- Mo₂SrBaO₆ (311) (space group Amm2): an ML model of the study of adsorption in HSE06 (starting from r²SCAN's structures) DFT-HSE06 adsorption energy of atomic hydrogen -0.88 eV